# Predictions of a model fitted to DFT for known or invented materials (not calculations)

ML-DD-RSH-CAM run on orthorhombic aluminum molybdate, V(O) (remark: further charges may be stable) finished: transition level above valence band (+1/0) = 5.91 eV
ML-r2SCAN run on Au6 Ga1 Zn2 (space group C2/m) finished: plasma frequency = 7.15 eV
ML-r2SCAN+U run on CuTi2MoO7 (space group P-1), Cu and Ti on each other's sites, charge: 0 finished: energy to exchange two nearby atoms = 0.91 eV
ML-HSE06 run on amorphous Ge12As20Sb14Se10S44 (remark: a learned potential made the glass) finished: predicted gap without tail states = 2.41 eV
ML-HSE06 + SOC run on junction between AlGaAs (Al fraction 0.375) and SiGe (Ge fraction 0.25), coherently strained to (001)-oriented AlP0.8125Sb0.1875 (remark: this method failed a lab check) finished: hole barrier from the first layer into the second = -0.14 eV
ML-r2SCAN run on crystalline Os3W on amorphous Al2O3 (remark: a learned potential made the glass) finished: unrelaxed work of separation = 1.84 J/m²
ML-HSE06 run on Ba2VN3 (space group Cmce), Sn on V's site (remark: further charges may be stable) finished: transition level above valence band (0/-1) = 0.78 eV
ML-r2SCAN+rVV10 run on sodium(110)/Ti-terminated aluminium diboride-structured titanium diboride (0001) stack (remark: this method failed a lab check) finished: work of separation = 1.44 J/m²
ML-r2SCAN+rVV10 run on vanadium ditelluride contact to ML bismuth selenide finished: unrelaxed work of separation = 0.26 J/m²
ML-r2SCAN+U and HSE06 run on Fe1 Mo1 O6 Sb1 (space group P4_2nm) finished: static permittivity = 19.1
ML-r2SCAN+rVV10 run on Sc(0001) on In2O3(110) (bixbyite structure) (remark: this method failed a lab check) finished: work of separation = 4.39 J/m²
ML-r2SCAN+rVV10 with HSE06 band edges run on AgLaOS(001) [P4/nmm] with a rhodium silicide (100) [P2_13] overlayer (remark: this method failed a lab check) finished: electron barrier = 1.50 eV